Estimates for ideal, clean interfaces

Q: What does surrogate r²SCAN+rVV10 give for the YGe(111)/cubic SrZrO3(110) interface (remark: this method failed a lab check: work of separation)?
A: The work per unit area to separate the interface into two free surfaces is 1.55 J m-2.

Q: What does surrogate r²SCAN+rVV10 give for the LaCu2(10-11)/Nb4AlC3(0001) interface?
A: The work per unit area to separate the interface into two free surfaces is 3.04 J m-2.

Task: estimate the surrogate r²SCAN+rVV10 result for the Mo3Al2C(100)/Ba2ZnAs2(010) interface (remark: this method failed a lab check: work of separation).
Answer: work per unit area to separate the interface into two free surfaces 1.78 J m-2

Task: estimate the surrogate r²SCAN+rVV10 result for the Pt5Se4(001)/CuInSe2(110) interface (remark: this method failed a lab check: work of separation).
Answer: work per unit area to separate the interface into two free surfaces 0.64 J m-2

Task: estimate the surrogate r²SCAN+rVV10 result for Pnma NiGe(011) on R-3m PtTe(0001).
Answer: work per unit area to separate the interface into two free surfaces 0.92 J m-2

Task: estimate the surrogate r²SCAN+rVV10 result for the YB12(111)/Tm(10-10) interface.
Answer: work per unit area to separate the interface into two free surfaces 4.59 J m-2

Task: estimate the surrogate r²SCAN+rVV10 result for the PtSi(100)/hexagonal Co(10-11) interface.
Answer: work per unit area to separate the interface into two free surfaces 3.66 J m-2

Task: estimate the surrogate r²SCAN+rVV10 result for Pm-3m K3AuO(110) on Pm-3m RbGeI3(110).
Answer: work per unit area to separate the interface into two free surfaces 0.22 J m-2